Machine-learning estimates for materials that may not exist:

- La3TaO7(001) covered by BP(110), lattice match 2: ML-r2SCAN+rVV10 with HSE06 band edges valence offset (film less substrate) 2.39 eV